Surrogate-model predictions

Task: estimate the estimated r²SCAN+rVV10 result for Fm-3m Al(110) on Pa-3 PdAs2(111).
Answer: work of separation 2.18 J/m^2